# Output of a DFT surrogate for possibly hypothetical materials

ML-r2SCAN+U run on titanium aluminum oxide TiAl₄O₆ (P3̄1m) finished: total magnetic moment per atom = 0.001 μB per atom
ML-r2SCAN+rVV10 run on ytterbium zinc sulfide Yb₂ZnS₄ (Fd3̄m) finished: total magnetic moment per atom = 0.000 μB per atom
ML-DFT (r2SCAN) run on copper manganese selenide CuMnSe₄ (P2₁/c) finished: total magnetic moment per atom = 0.611 μB per atom
ML-hybrid DFT (HSE06) run on palladium hafnium oxide PdHf₂O₆ (C2/c) finished: total magnetic moment per atom = 0.000 μB per atom
ML-hybrid DFT (HSE06) run on indium tin oxide In₂Sn₂O₇ (Imma) finished: total magnetic moment per atom = 0.000 μB per atom
ML-r2SCANh run on NaTcTiO6 (Pnma) finished: total magnetic moment per atom = 0.000 μB per atom
ML-DFT (r2SCAN) run on Zr3Sn2Ge3Sb (I4/mmm) finished: total magnetic moment per atom = 0.000 μB per atom
ML-r2SCAN+rVV10 run on CuH₁₀As₄O₁₆ (P1̄) finished: total magnetic moment per atom = 0.005 μB per atom
ML-DFT (r2SCAN) run on SrZn₂Pt₂ intermetallic (P4/nmm) finished: total magnetic moment per atom = 0.000 μB per atom
ML-hybrid DFT (HSE06) run on Mg₃Pb₂Sr₂K₂As₄S₁₆ (I4̄2d) finished: total magnetic moment per atom = 0.000 μB per atom
ML-r2SCAN+rVV10 run on Sn3WO6 (P21) finished: total magnetic moment per atom = 0.000 μB per atom
ML-DFT (r2SCAN) run on Ag3Ta3Zr2Ir4 (P2/m) finished: total magnetic moment per atom = 0.000 μB per atom